# Output of a DFT surrogate for materials that may not exist

ML-r²SCAN gives ThCuAl [P-62m] a smallest principal Drude plasma energy ħω_p of 2.19 eV.